Surrogate-model predictions

Crystal  Theory  Remark  Result
SiTe2(10-10) grown on Nb5Te4(100)  surrogate r2SCAN+rVV10  -  work of separation per unit area 0.66 J m⁻²
Au(111) grown on AlB2(10-11)  surrogate r2SCAN+rVV10  -  work of separation per unit area 2.25 J m⁻²
IrGe(011) grown on Cu6Sn5(001)  surrogate r2SCAN+rVV10  -  work of separation per unit area 2.35 J m⁻²
BaMoO4(001) grown on Cu3TaSe4(100)  surrogate r2SCAN+rVV10  -  work of separation per unit area 0.6 J m⁻²
Zn2SnO4(100) [spinel (110)] grown on NaO(10-10)  surrogate r2SCAN+rVV10  -  work of separation per unit area 1.67 J m⁻²
TiGa3(101) grown on Rb2TeCl6(111)  surrogate r2SCAN+rVV10  this method failed a lab check: work of separation  work of separation per unit area 1.08 J m⁻²
MoN(10-10) grown on SnF4(001)  surrogate r2SCAN+rVV10  this method failed a lab check: work of separation  work of separation per unit area 1.85 J m⁻²
P6/mmm ThIr5(10-10) on P42/mnm MoO2(100)  surrogate r2SCAN+rVV10  -  work of separation per unit area 2.48 J m⁻²
Pnnm PtO2(010) on Fm-3m Li3Sb(110)  surrogate r2SCAN+rVV10  -  work of separation per unit area 3.54 J m⁻²
film of Tl(0001) on FeB-structured TiSi(210)  surrogate r2SCAN+rVV10  this method has passed no lab check, and failed one on pairs that react  interface separation energy 1.18 J m⁻²
film of Zn(0001) on scheelite-structured CaWO4(112)  surrogate r2SCAN+rVV10  this method failed a lab check: a work of adhesion's change between two substrates  interface separation energy 0.41 J m⁻²
Pt3Si(110) grown on SnO2(101)  surrogate r2SCAN+rVV10  this method failed a lab check: work of separation  work of separation per unit area 2.38 J m⁻²
Pm-3m TmAu(110) on I4/mmm TiH2(101)  surrogate r2SCAN+rVV10  -  work of separation per unit area 1.9 J m⁻²
cubic CdS(110) grown on cubic CdSe(110)  surrogate r2SCAN+rVV10  -  work of separation per unit area 1.02 J m⁻²
cubic TaN(100) grown on ScNi2(100)  surrogate r2SCAN+rVV10  -  work of separation per unit area 2.42 J m⁻²
NbIr(101) grown on TaS2(0001)  surrogate r2SCAN+rVV10  -  work of separation per unit area 2.64 J m⁻²
Im-3m Nb(111) on F-43m AlAs(111)A  surrogate r2SCAN+rVV10  this method failed a lab check: work of separation  work of separation per unit area 3.23 J m⁻²
Ta3Al2C(110) grown on Gd2Sn2O7(110)  surrogate r2SCAN+rVV10  this method failed a lab check: work of separation  work of separation per unit area 2.06 J m⁻²
TaN(10-10) (P-6m2) grown on AgGaSe2(103)  surrogate r2SCAN+rVV10  this method failed a lab check: work of separation  work of separation per unit area 0.57 J m⁻²
Pm-3n Nb3Au(100) on Pnma SrCO3(101)  surrogate r2SCAN+rVV10  this method failed a lab check: work of separation  work of separation per unit area 1.36 J m⁻²
Nb(110) grown on MnGa(001)  surrogate r2SCAN+rVV10  -  work of separation per unit area 4.36 J m⁻²
LaMg3(100) grown on PtIn2(111)  surrogate r2SCAN+rVV10  -  work of separation per unit area 2.04 J m⁻²
Na(110) grown on InGaP2(001) [zincblende (100)]  surrogate r2SCAN+rVV10  this method failed a lab check: work of separation  work of separation per unit area 1.06 J m⁻²
film of Fe(110) on α-MoB-structured WB(112)  surrogate r2SCAN+rVV10  this method has passed no lab check, and failed one on pairs that react  interface separation energy 4.59 J m⁻²
LaH2(110) grown on TiIr3(110)  surrogate r2SCAN+rVV10  -  work of separation per unit area 3.73 J m⁻²
cubic TaN(100) grown on Ag(110)  surrogate r2SCAN+rVV10  -  work of separation per unit area 1.6 J m⁻²
Pm-3m YbHg(110) on I222 Ag2BaSnS4(100)  surrogate r2SCAN+rVV10  this method failed a lab check: work of separation  work of separation per unit area 1.4 J m⁻²
Ti3AlC(100) grown on PrHg(110)  surrogate r2SCAN+rVV10  -  work of separation per unit area 2.15 J m⁻²
TaNi2(001) grown on TiAl3(001)  surrogate r2SCAN+rVV10  -  work of separation per unit area 4.16 J m⁻²
I41/amd YSi2(001) on Fm-3m InTe(111)  surrogate r2SCAN+rVV10  -  work of separation per unit area 1.07 J m⁻²
HfS3(001) grown on SnS(100)  surrogate r2SCAN+rVV10  -  work of separation per unit area 0.34 J m⁻²
film of Al(111) on fluorite-structured NiSi2(110)  surrogate r2SCAN+rVV10  this method has passed no lab check, and failed one on pairs that react  interface separation energy 2.02 J m⁻²